crystal; space group; case; method; result
Ga₅IrGe₃O₁₅; #2; (010) slab; an ML model of the study of adsorption in HSE06 (starting from r²SCAN's structures); hydrogen adsorption energy calculated with the HSE06 hybrid functional 0.0 eV
LaSi₂B₂N; #139; (112) slab; ML-RPBE; H adsorption energy (RPBE) -0.5 eV